Output of a DFT surrogate for possibly hypothetical materials (not first-principles results).

ML-r2SCAN+rVV10 predicts that C₂₆H₁₀F₂N₄O₂ (space group P1̄) has an estimated E_g of 1.48 eV.

ML-r2SCAN+D4 gives the (01-1) surface of P4Te7S (space group P-1) an ionization potential of 5.09 eV.

ML-r2SCAN+rVV10 gives the Al–In antisite pair in InAlSb₂ (space group P4̄m2) (charge: 0) a total energy change on exchanging the positions of two nearby atoms of -0.03 eV.

ML-r2SCAN+rVV10 gives the TiN (001)/CuAl2-type Ta₂B (101) interface (remark: this method failed a lab check) an ideal work of separation of 3.02 J m⁻².

ML-r2SCAN+rVV10 gives Y6LuSc9S24 (space group P21/m) a compression modulus of 81 GPa.

ML-r2SCAN+rVV10 with HSE06 band edges gives single-layer α-In₂Se₃ (octahedral In down) in contact with Mo (110) (remark: this method failed a lab check) an E_c − E_F at the interface of 0.19 eV.

an ML model of a dielectric-dependent hybrid + SOC predicts that the PbSn₀.₂₅Hf₀.₇₅O₃/Pb₀.₅Ba₀.₅SnO₃ heterojunction, strained to SrHfO₃ (001) (remark: this method failed a lab check) has a valence band lineup (PbHf₀.₇₅Sn₀.₂₅O₃ measured from Ba₀.₅Pb₀.₅SnO₃) of 0.77 eV.

an ML model of a dielectric-dependent hybrid + SOC predicts that β-Ga2O3/β-Al1.25Ga0.75O3 on β-AlIn0.25Ga0.75O3(−201) (remark: this method failed a lab check) has a conduction band lineup (β-Al₁.₂₅Ga₀.₇₅O₃ measured from β-Ga₂O₃) of 1.04 eV.

ML-DFT-r2SCAN predicts that magnesium tungstate (space group P6₃mc) has a heat of formation of -2.52 eV/atom.

ML-DFT-HSE06 gives Ag₃₅Se (space group P6̄m2) an estimated E_g of 0.00 eV.

ML-r2SCAN+U and HSE06 predicts that LiVF₄·H₂O (space group Pnma) has a static dielectric constant ε_0 of 6.50.

ML-DFT-r2SCAN predicts that the (116) surface of MgGeAs2 (space group I-42d) (from the bulk band edges) has an ionization potential of 5.11 eV.

ML-RPBE predicts that the (201) surface of Fr4K9Li3S8 (space group C2/m) has an E_ad of C using RPBE of 4.52 eV.

ML-DFT-HSE06 predicts that SrYF₅ (space group Pbcm) has an estimated E_g of 9.71 eV.

ML-DFT-r2SCAN predicts that Sr4Ca3Ti2SnPt9 (space group P4/mmm) has a shear modulus of elasticity of 31.2 GPa.

ML-r2SCAN with HSE06 band edges predicts that the interface between NbPd₃ and 6H-SiC (0001̄) (remark: this method failed a lab check) has an E_c − E_F at the interface of 1.00 eV.

ML-r2SCAN and r2SCAN+rVV10 gives BaCuScO₂Se (space group Cmcm) a static dielectric constant ε_0 of 20.1.

ML-DFT-r2SCAN predicts that the (0001) surface of Ag2Mg3Br8 (space group R-3m) has an ionization potential of 6.54 eV.

ML-DFT-r2SCAN predicts that Hf₂RuRh (space group I4/mmm) has a Drude plasma frequency of 5.28 eV.

ML-r2SCAN+U predicts that CaScV₂O₆ (space group I4̄2d) has a heat of formation of -3.03 eV/atom.

ML-r2SCAN+rVV10 gives bilayer ZnI2 (group 166) (remark: this method failed a lab check) a W_sep of 0.189 J m⁻².

ML-DFT-r2SCAN predicts that LaZn₄Co₃Pd₃ (space group Cmcm) has a Drude plasma frequency of 3.05 eV.

ML-r2SCAN+rVV10 gives C₉Zn₈O₄S (space group P1̄) a hole effective mass m_h* of 1.68 m_e.

ML-r2SCAN+rVV10 with HSE06 band edges gives a film of trigonal La₂O₃ (0001) on rhombohedral AgScO₂ (011̄2) a valence band lineup (La₂O₃ measured from AgScO₂) of -0.70 eV.